RbAgF4 (I4/mcm) by ML-r²SCANh -> formation energy per atom -1.9 eV atom⁻¹
film of TiZn3 on AlGaN2(000-1) by ML-r²SCAN with HSE06 band edges (remark: this method failed a lab check) -> φ_Bn 1.9 eV
Cd5V4O15 (P-3m1), O vacancy by ML-DD-RSH-CAM (remark: further charges may be stable) -> charge-state transition level (+/0) referenced to the VBM 4.5 eV
Au2MgY (No. 225) by ML-r2SCAN -> bulk modulus 92 GPa
calcium disulfate (No. 14) by ML-r2SCAN -> static dielectric constant κ 4.7
Mg3Ca2GeO7 (No. 148), neutral vacant magnesium site, μ_Mg at the Mg-rich limit by ML-r2SCAN -> energy of formation 8.5 eV
monolayer h-BN on ZrSiSe by ML-r²SCAN+rVV10 -> work per unit area to rigidly separate the interface 0.3 J/m2
film of Hf2Ga on boron arsenide (110) by ML-r2SCAN -> interface energy E_int 0.4 J/m2